Calculated results with some random noise added

monoclinic HfO2, complex of W on the Hf sublattice and C at a site normally held by O at nearest-neighbour separation / approximate HSE06 (remark: the host may rearrange around C_O–W_Hf(+8); C_O–W_Hf(+8) may not be converged; the host may rearrange around C_O–W_Hf(+7); C_O–W_Hf(+7) may not be converged; C_O–W_Hf can rearrange into a lower defect) / location of ε(+8/+7) above the valence band edge 1.05 eV
4H-SiC (P63mc), boron on the carbon site / approximate HSE06 / +1/0 ionization level above the VBM 0.1 eV
monoclinic Ga2O3, S_O substitution beside Fe replacing a Ga atom / approximate HSE06 / thermodynamic 0/-1 level above the valence band 4.43 eV
wurtzite AlN (P63mc), nearest-neighbor pair of Zn on the Al site and a C atom occupying a N site / approximate HSE06 (remark: C_N–Zn_Al(+4) can rearrange into a lower defect; C_N–Zn_Al(+4) may not be converged; C_N–Zn_Al(+3) has rearranged away from the named sites) / +4/+3 charge-state transition energy above the VBM 0.89 eV